Within ML-r2SCAN, Fe6GaSiC2 [Fm-3m] is found to have an E(lowest non-FM order) − E(FM) of -34 meV per magnetic atom.
Hf-terminated SrHfO$_{3}$(010) covered by Bi(0001) was studied in ML-r²SCAN+rVV10 (remark: this method failed a lab check), where its work of adhesion W$_{ad}$ (at most 2γ_metal) equals 0.436 J m⁻².
tetragonal Pr$_{2}$Ga$_{17}$ [P4/m] was studied in ML-r2SCAN, where its imaginary part of the interband dielectric function at 3 eV equals 15.3.
rhombohedral SrPdGaAl [R3m] was studied in ML-r2SCAN, where its elastic anisotropy (universal index) equals 1.10.